Output of a DFT surrogate (not simulated directly).

1. Mg2GeO4 (P4122): ML-DFT-HSE06 electronic permittivity 3.09
2. triclinic C6F8N3S2 (P-1, triclinic): ML-DFT-HSE06 electronic permittivity 2.84
3. Zn2HfTiN4 (P3m1): ML-DFT-HSE06 electronic permittivity 8.02
4. orthorhombic O3PSb (Cmc21, orthorhombic): ML-DFT-r2SCAN electronic permittivity by r2SCAN 3.75
5. monoclinic LiO8Sb3 (Cm, monoclinic): ML-DFT-r2SCAN electronic permittivity 3.80
6. Ra3W2O9 (Cm): ML-r²SCAN+U electronic permittivity 4.12
7. orthorhombic Fe2O9S2 (Cmce, orthorhombic): ML-DFT-HSE06 electronic permittivity 3.29
8. monoclinic Ba2OSe (C2/c, monoclinic): ML-DFT-r2SCAN electronic permittivity by r2SCAN 4.45
9. tetragonal magnesium manganese mercury oxide (MgMn6Hg2O12) (I41/amd, tetragonal): ML-r²SCAN+U and HSE06 electronic permittivity 4.93
10. trigonal MoRe2S2Se4 (P3m1, trigonal): ML-DFT-HSE06 electronic permittivity 11.2
11. trigonal GeIn2S2 (P-3m1, trigonal): ML-DFT-r2SCAN electronic permittivity by r2SCAN 8.3
12. Ba5Mg5Se4S6 (Pm): ML-r²SCAN and r²SCAN+rVV10 electronic permittivity 4.71
13. LaGdScSbO7 (Imma): ML-DFT-r2SCAN electronic permittivity 4.24
14. monoclinic O4SSc2SeY2 (P21, monoclinic): ML-DFT-r2SCAN electronic permittivity 5.27
15. rhombohedral Al6Ba6CdO18Zr (R-3, rhombohedral): ML-DFT-r2SCAN electronic permittivity 3.33
16. cubic barium tin telluride (BaSn3Te4) (Pm-3m, cubic): ML-DFT-r2SCAN electronic permittivity 25.6